Estimated by a model fitted to DFT

Calculations on a film of ScB12 (110) on Bi2Ir2O7 (110) with ML-estimated r²SCAN+rVV10 yield an ideal work of separation of 3.9 J/m2.